These calculated values have been blurred a little, so none is exact.

Next is a SrMoO4 (101)/TcP3 (100) junction, where approximate r2SCAN+rVV10 with HSE06 band edges puts the conduction band step from TcP3 to SrMoO4 at 2.6 eV.
This section concerns a bilayer with MoTe2 on top of PtSeTe (remark: this method failed a lab check: barrier for holes), whose valence band step from MoTe2 to PtSeTe in approximate r2SCAN+rVV10 with HSE06 band edges is 0.64 eV.
The E(d = 3.85 Å) − E(nearest pair) for q = +2 (lowest found) obtained with approximate r²SCAN for a pair made of a tellurium substitutional and a tin substitutional in silicon-I is about 0.42 eV.
The table lists the approximate r²SCAN diffusion activation energy Q for migration of the Ta(Al)–Vac(Al) pair in Al (aluminum) (Fm-3m, cubic, fcc) as 2.6 eV.
The approximate HSE result for the 3D migration energy barrier Em of gold interstitial migration in LaAlO3 (lanthanum aluminate) (R-3c, rhombohedral, rhombohedral, q=+3) is 2.99 eV.
As for a ZnGa2O4 (110)/SiC (110) (F-43m) junction, the conduction band step from SiC to ZnGa2O4 with approximate r2SCAN+rVV10 with HSE06 band edges comes out at 0.5 eV.
